Machine-learning estimates, not calculations

With ML-HSE06, we obtain for the Bi_Ge-O_i pair in diamond-cubic Ge a binding energy (positive if they attract) (Fermi level at the conduction band's bottom) of 0.01 eV.
With surrogate HSE06, we obtain for a single Al atom replacing Zr next to the N interstitial in monoclinic ZrO2 a binding energy for Al_Zr(-1) + N_i(-1) → Al_Zr–N_i(-2) of 0.35 eV.